| Formula | Space group | Theory | Refractive index at 589 nm |
|---|---|---|---|
| MgTaV3F18 | P2_1/c | ML-r2SCAN+U shifted to the HSE06 gap | 1.6 |
| NaPb2InBr6 | R3 | ML-r2SCAN shifted to the HSE06 gap + spin-orbit coupling | 2.4 |